ML estimates for real and hypothetical materials (not simulated directly)

monoclinic ordered Zr0.5Ti0.5S2 [P2/m]
functional: ML-r²SCAN+rVV10
frequency of the uppermost LO branch as q → 0: 368 cm⁻¹